The ML-estimated lattice thermal conductivity of Ge0.5Sb2Te0.5Rh takes the value 3.30 W/m·K.